Machine-learning estimates, not calculations

estimated HSE06 predicts that a Ta atom occupying a Zn site beside a N_Te substitution in ZnTe in F-43m has a binding energy (positive if they attract) (N_Te(-1) + Ta_Zn(+1) → N_Te–Ta_Zn(0)) of 0.8 eV. ML-predicted HSE06 gives the Be_i-H_i complex in cubic diamond (C) a fixed-charge binding energy (q = 0) of 2.39 eV. ML-predicted HSE06 gives an extra, interstitial Be atom beside Ag on the Zr site in monoclinic ZrO2 a binding energy (positive if they attract) (Ag_Zr(-1) + Be_i(+2) → Ag_Zr–Be_i(+1)) of 1.14 eV. surrogate HSE06 gives the first-neighbour pair formed by a single O interstitial and an interstitial Cu atom in monoclinic HfO2 a fixed-charge binding energy (q = -3) of 0.13 eV. ML-estimated HSE06 predicts that the In_La-V_O complex in rhombohedral LaAlO3 in R-3c has a binding energy of the pair in charge state 0 of 0.51 eV. ML-estimated HSE06 predicts that the nearest-neighbour pair of the Fe_Si substitutional defect and Ga substituting for Si in α-quartz SiO2 has a defect-pair binding energy for Fe_Si(0) + Ga_Si(-1) → Fe_Si–Ga_Si(-1) of 0.32 eV. ML-HSE06 gives carbon on the oxygen site paired with a Cu_i interstitial in alpha-Al2O3 in R-3c a binding energy (attraction positive) for C_O(+2) + Cu_i(+2) → C_O–Cu_i(+4) of -0.37 eV. ML-HSE06 gives Zr at a site normally held by Si paired with Be on the Si sublattice at nearest-neighbour distance in HfSiO4 in I41/amd a pair binding energy at total charge +1 of 0.83 eV. ML-estimated HSE06 gives F substituting for S beside substitutional Cl on the S sublattice in 2H-WS2 in P63/mmc a fixed-charge binding energy for Cl_S(+1) + F_S(+1) → Cl_S–F_S(+2) of -0.18 eV. estimated HSE06 predicts that the P_Si-Na_i pair in zinc-blende SiGe in F-43m (an ordered alloy) has a neutral-state association energy of 0.18 eV. surrogate HSE06 predicts that the vanadium interstitial neighboring Cl incorporated on the P sublattice in 3C-GaP has a binding energy (positive if they attract) (Cl_P(+2) + vanadium_i(+1) → Cl_P–vanadium_i(+3)) of -0.49 eV. surrogate HSE06 gives Be on B's site next to Ga on B's site in hexagonal BN a binding energy with pair and constituents neutral of 0.46 eV. surrogate HSE06 gives a complex of silicon in place of one cadmium atom and an extra, interstitial oxygen atom in sphalerite-type CdTe a neutral complex dissociation energy of 0.51 eV. estimated HSE06 predicts that the B_Cu-Li_Cu pair in cuprite Cu2O has a pair binding energy (B_Cu(0) + Li_Cu(0) → B_Cu–Li_Cu(0)) of 0.1 eV. ML-predicted HSE06 predicts that a C atom occupying an O site next to a vacant O site in B1 MgO has a binding energy of the complex formed via C_O(-1) + v_O(0) → C_O–v_O(-1) of 0.65 eV. ML-estimated HSE06 predicts that the complex formed by the Cu interstitial and the vanadium interstitial in indium(III) phosphide (InP) has a binding energy (positive if they attract) (Fermi level at the valence band's top) of -0.67 eV. ML-estimated HSE06 gives a nearest-neighbor pair of yttrium substituting for gallium and nitrogen in place of one gallium atom in alpha-GaN a binding energy (positive if they attract) (Fermi level at mid-gap) of 0.7 eV. ML-HSE06 gives Cd on Sn's site next to a vacancy of O in tetragonal SnO a binding energy (positive if they attract) (Cd_Sn(0) + v_O(0) → Cd_Sn–v_O(0)) of 0.92 eV. ML-estimated HSE06 predicts that a nearest-neighbor pair of interstitial Na and a Sr_La substitution in hexagonal La2O3 has a stabilization energy of the pair in Sr_La(0) + Na_i(+1) → Sr_La–Na_i(+1) of 0.23 eV. ML-predicted hybrid DFT (HSE06) gives a Co interstitial defect neighboring vanadium on the Si site in 4H-SiC a complex binding energy (vanadium_Si (q = -1) + Co_i (q = 0) -> (vanadium_Si-Co_i) (q = -1), positive if bound) of 0.97 eV. ML-HSE06 gives Fe on the In sublattice in the first coordination shell of one Mg atom in place of a host Ga atom in InGaZnO4 in P2/m (an ordered alloy) a binding energy in the neutral charge state of 0.4 eV. estimated HSE06 predicts that substitutional P on the Al site and Ge on the Al sublattice side by side in wurtzite AlN in P63mc has a complex binding energy with E_F at the valence band's top of -1.1 eV. estimated hybrid DFT (HSE06) predicts that interstitial N next to interstitial vanadium in silicon (Si) has an E<sub>bind</sub> ((N<sub>i</sub>–vanadium<sub>i</sub>) (q = 0) from N<sub>i</sub> (q = -1) + vanadium<sub>i</sub> (q = +1), isolated defects minus complex) of 2.29 eV. estimated HSE06 gives O on As's site next to O on As's site in zinc-blende GaAs an energy released by the reaction O_As(+1) + O_As(+1) → O_As–O_As(+2) of 0.16 eV.